# Machine-learning estimates for real and hypothetical materials

When BiSc2 (space group R-3m) is calculated with ML-r2SCAN, the mean sound velocity vm is 2.53 km s⁻¹.

We ran ML-r2SCAN on SnCoZn2Sc2 (space group R-3) and found that its mean sound velocity vm is 3.00 km s⁻¹.

We ran ML-r2SCAN on Sn5Cu2Pt (space group R3m) and found that its mean sound velocity vm is 1.97 km s⁻¹.

When V2Ca2H (space group C2/c) is calculated with ML-r2SCAN, the mean sound velocity vm is 3.03 km s⁻¹.

When Ru2ThCa2 (space group I4/mmm) is calculated with ML-r2SCAN, the mean sound velocity vm is 2.15 km s⁻¹.

We ran ML-r2SCAN on EuSi6O8 (space group Fm-3m) and found that its mean sound velocity vm is 4.68 km s⁻¹.

When Sr2Mg4RhCu (space group Amm2) is calculated with ML-r2SCAN, the mean sound velocity vm is 2.61 km s⁻¹.

When CsBS2 (space group R-3c) is calculated with ML-r2SCAN, the mean sound velocity vm is 1.48 km s⁻¹.

We ran ML-r2SCAN on Co8Eu8S7OF8 (space group Imm2) and found that its mean sound velocity vm is 2.57 km s⁻¹.

We ran ML-r2SCAN on PtIrW2 (space group Pmm2) and found that its mean sound velocity vm is 3.40 km s⁻¹.

When ScLuSe3 (space group Pnma) is calculated with ML-r2SCAN, the mean sound velocity vm is 2.53 km s⁻¹.

We ran ML-r2SCAN on Ca2C2F (space group C2/c) and found that its mean sound velocity vm is 3.72 km s⁻¹.

We ran ML-r2SCAN+U on FeSbMo2WO9 (space group Pmn21) and found that its mean sound velocity vm is 3.49 km s⁻¹.

When Ni3Nb3C (space group Fd-3m) is calculated with ML-r2SCAN, the mean sound velocity vm is 3.92 km s⁻¹.

We ran ML-r2SCAN on GaZnIn2 (space group Amm2) and found that its mean sound velocity vm is 1.75 km s⁻¹.

We ran ML-r2SCAN on Ga4Ag6Sr (space group P-6m2) and found that its mean sound velocity vm is 1.91 km s⁻¹.